Estimated by a model fitted to DFT

surrogate r2SCAN+rVV10 gives β-Mn-type Mo3Al2C (110) covered by antifluorite Rh2P (111) an ideal work of separation of 3.84 J/m^2.

surrogate r2SCAN+rVV10 predicts that orthorhombic InS (010) covered by PbFCl-type CaHBr (001) has an ideal work of separation of 0.3 J/m^2.

surrogate r2SCAN+rVV10 predicts that B2 YAg (111) covered by hexagonal Zr3Al3C5 (0001) has an ideal work of separation of 2.37 J/m^2.

surrogate r2SCAN+rVV10 predicts that cubic Sc3InN (110) covered by B2 VTc (110) has an ideal work of separation of 2.69 J/m^2.

surrogate r2SCAN+rVV10 predicts that orthorhombic SiSe2 (100) covered by fcc Al (111) (remark: this method failed a lab check: work of separation) has an ideal work of separation of 0.22 J/m^2.

surrogate r2SCAN+rVV10 gives trigonal Ta2C (01-11) covered by cubic YH2 (111) an ideal work of separation of 2.11 J/m^2.

surrogate r2SCAN+rVV10 gives a Ca (111) coating on LiYF4 (112) (remark: this method failed a lab check: a work of adhesion's change between two substrates) an ideal work of separation of 0.6 J/m^2.

surrogate r2SCAN+rVV10 predicts that Pm-3m HoTl(111) on I41/amd WB(001) has an ideal work of separation of 2.75 J/m^2.

surrogate r2SCAN+rVV10 gives cubic Si (100) covered by cubic Ge (100) an ideal work of separation of 2.53 J/m^2.

surrogate r2SCAN+rVV10 predicts that orthorhombic LaGaO3 (100) covered by hexagonal Ti2AlC (0001) (remark: this method failed a lab check: work of separation) has an ideal work of separation of 3.4 J/m^2.

surrogate r2SCAN+rVV10 gives hexagonal V2AlC (0001) covered by C15 YNi2 (100) an ideal work of separation of 4.12 J/m^2.

surrogate r2SCAN+rVV10 predicts that α-Ti3AlC2 (0001) covered by L12 NbRh3 (100) has an ideal work of separation of 5.65 J/m^2.